Compound, Symmetry, System, Functional, Remark, Result
non-crystalline FeCoB (atomic ratio Fe:Co:B = 47:37:16), -, -, ML-DFT-r2SCAN, a learned potential made the glass; the modulus is about 15% above a fully relaxed glass's, Young's modulus (Y) 171 GPa
Ag3Hf4O12, Cm, -, ML-r²SCAN+U, -, bulk modulus B 163 GPa
Sc3 Se8 Si3 Te3 V1, "P-1, no. 2", "neutral vacant Se site, Se-rich conditions", ML-r²SCAN+rVV10, -, formation enthalpy 2.7 eV
P213 CoSi(110) on F-43m GaP(110), -, -, ML-r²SCAN+rVV10 with HSE06 band edges, this method failed a lab check, Schottky barrier to the conduction band 1.2 eV
MgNiSnO(PO4)2, Pnma, -, ML-DFT-HSE06, -, predicted energy gap 4.5 eV
La2ZnIn7Rh4, Amm2, -, ML-DFT-r2SCAN, -, predicted energy gap 0.0 eV
Y31.2La4.8Ga4O60 glass, -, -, ML-DFT-r2SCAN, a learned potential made the glass, static relative permittivity ε_r 19
La1 O6 Sc2 Y1, "P21/c, no. 14", temp. 300 K, ML-DFT-r2SCAN, -, isotope-pure lattice thermal conductivity (LTC) 2.4 W/mK
In1 S2 Tl1, "R-3m, no. 166", -, ML-DFT-PBEsol, -, static ε_r 39
In2 N1 Ti2 (01-18), "R-3m, no. 166", -, an ML model of the study of adsorption in HSE06+D4 (starting from r²SCAN's structures), -, "H* adsorption energy ΔE_ads (hybrid DFT, HSE06+D4) -0.6 eV"
C14H14Mn2N2O16As2, "P-1, no. 2", -, ML-r²SCAN+rVV10, -, bulk modulus B 30 GPa
non-crystalline BiNiAsSb (atomic ratio Bi:Ni:As:Sb = 38:30:20:12), -, -, ML-DFT-r2SCAN, a learned potential made the glass, static relative permittivity ε_r 27
Ba1 O3 Pt2, "Immm, no. 71", -, ML-DFT-PBEsol, -, bulk modulus B 139 GPa
Ba0.5Sr0.5Zr0.5Hf0.5O3/LaAl0.25Sc0.75O3 on LaScO3(001), -, -, an ML model of a dielectric-dependent hybrid + spin-orbit coupling, this method failed a lab check, valence band lineup (Ba0.5Sr0.5Zr0.5Hf0.5O3 measured from LaAl0.25Sc0.75O3) -0.5 eV
Ni2 P2 Sc1 Y1, "P-3m1, no. 164", -, ML-DFT-r2SCAN, -, enthalpy of formation -1.3 eV atom⁻¹
O6 Ru1 Si2, "P21, no. 4", -, ML-DFT-r2SCAN, -, bulk modulus B 59 GPa
"Al–Y–Si–O glass (23.5 at.% Al, 7.7 at.% Y, 7.3 at.% Si and 61.5 at.% O)", -, -, ML-DFT-r2SCAN, a learned potential made the glass, energy of formation -3.2 eV atom⁻¹
Zr6Bi2P, P-62m, -, ML-DFT-r2SCAN, -, predicted energy gap 0.0 eV
LaAgP2Se6 homobilayer, -, -, ML-r²SCAN+rVV10, this method failed a lab check, work of adhesion (W_ad) 0.26 J/m^2
Cd1 Dy1 K1 Se3, "Cmcm, no. 63", -, ML-DFT-HSE06, 4f levels left out, predicted energy gap 2.9 eV
"junction between InSb0.0625As0.9375 and AlSb0.8125As0.1875, coherently strained to (001)-oriented InAs", -, -, ML-HSE06 + spin-orbit coupling, this method failed a lab check, conduction band lineup (AlAs0.1875Sb0.8125 measured from InAs0.9375Sb0.0625) 1.3 eV
"Ga–Zr–Hf–Y–O–N glass (19.1 at.% Ga, 10.3 at.% Zr, 5.7 at.% Hf, 3.1 at.% Y, 54.3 at.% O and 7.4 at.% N)", -, -, ML-DFT-r2SCAN, a learned potential made the glass, static relative permittivity ε_r 17
Co4 Sc1 Ta1, "F-43m, no. 216", -, ML-DFT-r2SCAN, -, plasma energy 3.1 eV
Ca1 Cu5 O12 V2, "P2, no. 3", -, ML-DFT-HSE06, -, predicted energy gap 1.2 eV
"junction between gallium arsenide and In0.9375Al0.0625As0.6875P0.3125, coherently strained to (110)-oriented InP", -, -, ML-HSE06 + spin-orbit coupling, this method failed a lab check, conduction band lineup (In0.9375Al0.0625As0.6875P0.3125 measured from GaAs) 0.1 eV
Cd1 In6 La3 Sn4, "Pmmm, no. 47", -, ML-r²SCAN+rVV10, -, bulk modulus B 57 GPa
Ba2HfOsO6, Fm-3m, "neutral Ba vacancy, Ba-rich", ML-DFT-r2SCAN, -, formation enthalpy 5.2 eV
iron palladium (001) grown on δ-NbN(100), -, -, ML-r²SCAN+rVV10, this method failed a lab check, ideal work of separation (W_sep) 2.8 J/m^2
Ge1 Nb2 Se1 Y4, "P2/m, no. 10", -, ML-r²SCAN+rVV10, -, enthalpy of formation -0.7 eV atom⁻¹
beryllium(0001)/titanium disilicide (111) (C54 type) stack, -, -, ML-r²SCAN+rVV10, this method failed a lab check, separation work 2.2 J/m^2
S2 Si1, "I-42d, no. 122", substitutional N impurity at the S site, ML-DFT-HSE06, further charges may be stable, trap level E_t − E_v (+/0) 0.3 eV
As1 Ca1 La1 Te1, "P42/mmc, no. 131", -, ML-DFT-r2SCAN, -, static ε_r 21